- tetragonal TaP(101) on tetragonal InGaAs2(100) [zincblende (110)]: ML-r²SCAN+rVV10 with HSE06 band edges (remark: this method failed a lab check) electron barrier -0.03 eV
- trigonal ZrTe2(0001) on cubic Cs2PtCl6(100): ML-r²SCAN+rVV10 with HSE06 band edges (remark: this method failed a lab check) electron barrier 1.81 eV
- cubic YbHg(110) on cubic SrTiO3(100): ML-r²SCAN+rVV10 with HSE06 band edges (remark: this method failed a lab check) electron barrier 0.11 eV
- rhombohedral PtTe(0001) on orthorhombic Ag2GeO3(011): ML-r²SCAN+rVV10 with HSE06 band edges (remark: this method failed a lab check) electron barrier 0.38 eV
- cubic PrH2(110) on β-ZrMo2O8(001): ML-r²SCAN+rVV10 with HSE06 band edges (remark: this method failed a lab check; 4f levels left out) electron barrier 0.41 eV
- P6/mmm AlB2(0001) on Cmcm CaPtO3(110): ML-r²SCAN+rVV10 with HSE06 band edges (remark: this method failed a lab check) electron barrier 2.09 eV
- hexagonal Cr2AlC(0001) on rhombohedral Y6WO12(01-12): ML-r²SCAN+rVV10 with HSE06 band edges (remark: this method failed a lab check) electron barrier 0.72 eV
- cubic TiN(100) on tetragonal AlInAs2(100) [zincblende (110)]: ML-r²SCAN+rVV10 with HSE06 band edges (remark: this method failed a lab check) electron barrier 0.73 eV